Task: estimate the ML-r²SCAN+rVV10 result for a Pt (001)/B-terminated aluminium diboride-type ZrB2 (0001) stack (remark: this method failed a lab check).
Answer: ideal work of separation 5.13 J m-2

Q: What does ML-r²SCAN+rVV10 with HSE06 band edges give for a Bi (0001)/valentinite-type Sb2O3 (100) stack?
A: The n-SBH is 1.35 eV.

Task: estimate the ML-RPBE result for the Y6P2Te3Se (3 1 0) surface (No. 12).
Answer: RPBE adsorption energy of H -0.06 eV

Q: What does ML-r²SCAN+rVV10 give for CuAu (101) (P4/mmm) grown on Nb5Si3 (101) (I4/mcm) (remark: this method failed a lab check)?
A: The ideal work of separation is 3.26 J m-2.

Task: estimate the ML-r²SCAN+rVV10 with HSE06 band edges result for a Cr atom occupying a Ti lattice site in Ti3Pb2O8 (No. 12) (remark: further charges may be stable).
Answer: E(+/0) - E_VBM 0.43 eV

Q: What does ML-r²SCAN+rVV10 give for bilayer Sb2O3 (remark: this method failed a lab check)?
A: The W_sep is 0.349 J m-2.

Q: What does ML-DFT-r2SCAN give for a neutral B-site vacancy in Sr2BN2F (No. 62) (B-rich)?
A: The E_form is 4.92 eV.

Q: What does ML-DFT-r2SCAN give for the (201) surface of Ba2ZnGe2O7 (P-421m)?
A: The surface energy σ is 0.88 J m-2.